Estimates from a network trained on simulations (not first-principles results).

When amorphous Si43Sc29Y18Al10 oxide is calculated with ML-DFT (r2SCAN) (remark: a learned potential made the glass), the estimated gap with tail states is 4.4 eV.

When C18H20Cl6N2O2Rh [P-1] is calculated with ML-r²SCAN+rVV10, the hole mass is 17 m_e.

When amorphous Y77Al15Ca8 oxide is calculated with ML-r²SCAN+rVV10 (remark: a learned potential made the glass), the density is 4.7 g/cm³.

We ran ML-r²SCAN+rVV10 on Pnma Ru4Si3(001) on P-3m1 SrMg2Bi2(10-11) (remark: this method failed a lab check) and found that its work of separation is 1.6 J/m².

We ran an ML model of a dielectric-dependent hybrid + SOC on the AgNbO3–LaAlxSc1−xO3 (x = 0.25) heterointerface grown on LSAT(001) (remark: this method failed a lab check) and found that its hole barrier from the first layer into the second is 0.9 eV.

When Li2NiFeF7 [No. 74] is calculated with ML-hybrid DFT (HSE06), the electronic permittivity is 2.3.

When V in hcp Co at 650 K is calculated with ML-DFT (r2SCAN), the free energy of segregation to grain boundaries is -0.2 eV.

We ran ML-r²SCAN and HSE06 on Sm21Nb7SiS21O30 [No. 2] and found that its static dielectric constant is 19.

When Y3Ni4B4C3 [No. 139] is calculated with ML-DFT (r2SCAN), the plasma frequency is 3.3 eV.

When iodine replacing oxygen in C15H17N3O [No. 2] (in the growth that favours it most) is calculated with ML-r²SCAN+rVV10 with HSE06 band edges (remark: further charges may be stable), the formation energy with Fermi level in mid gap is 2.5 eV.

When amorphous 43.9In2O3·56.1TiO2 is calculated with ML-DFT (r2SCAN) (remark: a learned potential made the glass), the static dielectric constant is 21.

We ran ML-r²SCAN+rVV10 on amorphous Mo50Si20Al16Zr14 oxide (remark: a learned potential made the glass) and found that its density is 4.1 g/cm³.